Estimates from a network trained on simulations for known or invented materials (not first-principles results)

Q: What does ML-r2SCAN shifted to the HSE06 gap give for Sr12Ti9BePt3O37 (R3, #146)?
A: The birefringence (λ = 589 nm) is 0.0217.